# Values estimated by a neural network for real and hypothetical materials

With ML-HSE, we obtain for amorphous Ge13Si15Te72 (remark: a learned potential made the glass) an estimated gap without tail states of 1.42 eV.

With ML-r²SCAN+rVV10, we obtain for a neutral S vacancy in RbSnS3 [P-1] (S-rich) a defect formation enthalpy ΔHf of 0.82 eV.

With ML-HSE, we obtain for rhombohedral PbSnO2 [R-3m] an estimated bandgap of 0.00 eV.

With ML-r²SCAN+rVV10, we obtain for amorphous aluminum-hydrogen (61 at.% Al and 39 at.% H, 1.858 g/cm3) (remark: a learned potential made the glass) an E of 67 GPa.

Calculations on NiS2I (2L) with ML-r²SCAN+rVV10 (remark: this method failed a lab check) yield an interlayer separation energy of 0.314 J/m2.

Calculations on the monoclinic HfS3 (001)/trigonal HfS2 (0001) heterointerface with ML-r²SCAN+rVV10 with HSE06 band edges yield a VBM of HfS3 relative to HfS2 of 0.15 eV.

Calculations on monolayer MoTe2 on Nb2CS2 with ML-r²SCAN+rVV10 yield a work of adhesion W_adh for rigid separation of 0.36 J/m2.

Calculations on rhombohedral Y2Ag2Zn15 [R-3m] with ML-r²SCAN yield an estimated bandgap of 0.00 eV.

Calculations on a (110)-oriented surface of tetragonal Sc5NiAu4 [P4/mmm] with ML-r²SCAN yield an E_vac − EF of 3.59 eV.

Calculations on tetragonal Ba2IrH5 [I4mm] with ML-r²SCAN yield an ε∞ (r2SCAN) of 6.55.

With ML-r²SCAN+rVV10, we obtain for Ta(110) on Y-ended YB2(11−21) (aluminium diboride structure) (remark: this method failed a lab check) a work of separation (WoS) of 3.09 J/m2.

Calculations on tetragonal MnInN2 [I-42d] with ML-HSE yield an estimated bandgap of 0.00 eV.

Calculations on ruthenium substituting for germanium in tetragonal GeS2 [I-42d] with ML-r²SCAN with HSE06 band edges (remark: further charges may be stable) yield a (1−/0) CTL above the VBM of 2.12 eV.

Calculations on τ-V2Co21B6 with ML-r²SCAN yield a mean linear CTE at room temperature of 10.4 10⁻⁶/K.

Calculations on a tungsten-on-indium antisite defect in monoclinic CuInW2O8 [C2/c] (in the growth that favours it most) with ML-r²SCAN with HSE06 band edges (remark: further charges may be stable) yield an E_form (EF at midgap) of 3.16 eV.

Calculations on a film of Cu (001) on Mg2SiO4 (100) (olivine structure) with ML-r²SCAN+rVV10 with HSE06 band edges yield a φBn of 3.30 eV.